# Values estimated by a neural network for known or invented materials

At the ML-hybrid DFT (HSE06) level, Sr$_3$PbS$_4$ [Pmmm, orthorhombic] shows a predicted band gap of 2.75 eV. At the ML-hybrid DFT (HSE06) level, BaCuSbTe$_3$ [P2$_1$/m, monoclinic] shows a predicted band gap of 1.06 eV. At the ML-hybrid DFT (HSE06) level, FeInIrS$_5$ [C2/m, monoclinic] shows a predicted band gap of 1.25 eV. At the ML-hybrid DFT (HSE06) level, Ra$_3$TiS$_5$ [I4/mcm, tetragonal] shows a predicted band gap of 2.34 eV. According to ML-hybrid DFT (HSE06), SrMg$_{15}$O$_{16}$ [Pmma, orthorhombic] has a predicted band gap of 5.47 eV. At the ML-HSE06 with spin-orbit coupling level, LiAg3Se2 [Pn-3m] shows a predicted band gap of 0.62 eV. According to ML-hybrid DFT (HSE06), KBa4SnS4 [Pban] has a predicted band gap of 0.84 eV. At the ML-hybrid DFT (HSE06) level, BaCaMgGe2O7 [Cmm2] shows a predicted band gap of 5.24 eV.